Neural-network predictions for materials that may not exist (not first-principles results)

ML-DFT (r2SCAN) gives Ti2Ni3Pd4 in P4/nmm a spectral width of the indefinite-permittivity range of 0.000 eV.

ML-DFT (r2SCAN) predicts that Bi2CaPd3 in Cmc21 has a spectral width of the indefinite-permittivity range of 0.000 eV.

ML-DFT (r2SCAN) predicts that AuGa2Sr3 in P4/mmm has a spectral width of the indefinite-permittivity range of 0.000 eV.

ML-DFT (r2SCAN) gives AsCuPt in P-6m2 a spectral width of the indefinite-permittivity range of 0.000 eV.